Neural-network predictions for real and hypothetical materials (not calculations).

[ML-DFT-HSE06] PbTeO3 (lead(II) tellurite) [Pnma]: estimated smallest direct gap = 4.05 eV